{"formula": "Ba2Ge7O16", "sg": "R-3", "xc": "ML-r2SCAN", "clamped-ion permittivity ε_∞ computed with the r2SCAN functional": 3.5}
{"formula": "Sr4Cr3O9", "sg": "P1", "xc": "ML-HSE06", "ε_inf": 4.4}
{"formula": "Ba5Ra5Sb2As2O4", "sg": "Cmcm, No. 63", "xc": "ML-r²SCAN and r²SCAN+rVV10", "ε_inf": 7.1}
{"formula": "cubic perovskite sodium magnesium trifluoride", "xc": "ML-HSE06", "ε_inf": 1.9}
{"formula": "PbBeF6", "sg": "R-3, No. 148", "xc": "ML-HSE06", "ε_inf": 2.3}
{"formula": "MgHgS2", "sg": "R-3m, No. 166", "xc": "ML-r2SCAN", "clamped-ion permittivity ε_∞ computed with the r2SCAN functional": 5.2}
{"formula": "CsYS2", "sg": "P63/mmc, No. 194", "xc": "ML-HSE06", "ε_inf": 4.5}
{"formula": "Mg3MnTe4", "sg": "P-43m, No. 215", "xc": "ML-r²SCAN and r²SCAN+rVV10", "ε_inf": 5.3}